ML-r²SCAN predicts that tetragonal barium chloride fluoride (space group #129) has a mean electron effective mass of 0.6 m_e.

ML-r²SCAN+rVV10 gives tetragonal Rb4RhSbCl12 (space group #123) a mean electron effective mass of 1.1 m_e.

ML-r²SCAN+rVV10 predicts that hexagonal Cs3V2S7 (space group #173) has a mean electron effective mass of 6 m_e.

ML-r²SCAN+rVV10 predicts that triclinic Nb2SiO7 (space group #1) has a mean electron effective mass of 1.2 m_e.

ML-r²SCAN predicts that triclinic BaHf7AsO16 (space group #1) has a mean electron effective mass of 10 m_e.

ML-r²SCAN+U predicts that orthorhombic rubidium nickel fluoride (space group #63) has a mean electron effective mass of 13 m_e.

ML-r²SCAN gives orthorhombic Be23Si5N22 (space group #25) a mean electron effective mass of 0.5 m_e.

ML-r²SCAN+rVV10 gives rhombohedral SbGeS3 (space group #148) a mean electron effective mass of 0.3 m_e.

ML-r²SCAN+rVV10 predicts that Ag(O2)F4 (space group P-1) has a mean electron effective mass of 4 m_e.

ML-r²SCAN+rVV10 predicts that monoclinic Cs3Y2PuS6 (space group #12) has a mean electron effective mass of 12 m_e.

ML-r²SCAN predicts that monoclinic Y8SnTa3O21 (space group #5) has a mean electron effective mass of 7 m_e.

ML-r²SCAN+U predicts that monoclinic La3YMn8O20 (space group #6) has a mean electron effective mass of 3 m_e.

ML-r²SCAN+U predicts that hexagonal La3MgAlO7 (space group #173) has a mean electron effective mass of 1.6 m_e.

ML-r²SCAN+rVV10 gives triclinic Ge14H10O5 (space group #2) a mean electron effective mass of 0.7 m_e.

ML-r²SCAN gives cubic dysprosia (space group #206) a mean electron effective mass of 0.5 m_e.

ML-r²SCAN gives rhombohedral MgY2HfO6 (space group #146) a mean electron effective mass of 1.0 m_e.